Rough figures, taken from calculations and perturbed at random

Q: What does approximate r2SCAN give for the -5 state of Hf-site In with an adjacent Hf vacancy in monoclinic HfO2 (remark: The guest and the vacancy have formal charges of one sign, so they may repel, and be kept together only by the definition)?
A: The long-range migration barrier (along [0 0 1]) is 2.67 eV.

Task: estimate the approximate HSE06 result for diffusing Sb interstitials carrying total charge +1 in Si [Fd-3m] (diamond-cubic) (remark: In r2SCAN a form with the displaced host atom further from the guest, or the host further rearranged, lies up to 0.3 eV below the lowest compact form).
Answer: migration barrier (in all three dimensions) 1.19 eV

Q: What does approximate r2SCAN give for vacancy-mediated antimony diffusion in SiC [F-43m] (3C, on Si's site, paired with a vacancy of Si, charge 0, unpaired electrons: 1)?
A: The rate-limiting migration barrier (in all three dimensions) is 4.1 eV.

Q: What does approximate r2SCAN give for the +2 state of Ta in interstitial configuration in cubic BN (unpaired electrons: 1)?
A: The migration barrier (in all three dimensions) is 2.68 eV.

Q: What does approximate r2SCAN give for Ti_int carrying total charge +1 in ZnSe [F-43m] (zinc-blende, unpaired electrons: 3) (remark: The search reached its limit of time before it had tried every likely hop, so a lower path is likelier than usual; If the spin changes on the way, to 1 unpaired electrons, the barrier in r2SCAN could be as low as 1.28 eV)?
A: The activation energy for migration (in all three dimensions) is 1.36 eV.

Q: What does approximate HSE06 give for diffusing F interstitials [+1] in β-Ga2O3 (remark: The lowest form's or the saddle's largest moves, in the smaller cell and then in HSE06, add up to over 0.8 Å, so HSE06's value is less sure; At the highest saddle the closed shell isn't the lowest electronic state)?
A: The diffusion barrier (along [0 1 0]) is 1.72 eV.

Q: What does approximate r2SCAN give for diffusing Mn interstitials in the 0 charge state in diamond (unpaired electrons: 1) (remark: If the spin changes on the way, to 3 unpaired electrons, the barrier in r2SCAN could be as low as 1.38 eV; If the spin changes on the way, to 3 unpaired electrons, the barrier in HSE06 could be as low as 0.82 eV)?
A: The migration energy (in all three dimensions) is 2.06 eV.

Task: estimate the approximate r2SCAN result for diffusing Ag interstitials with charge +1 in rutile TiO2.
Answer: migration barrier (along [0 0 1]) 0.47 eV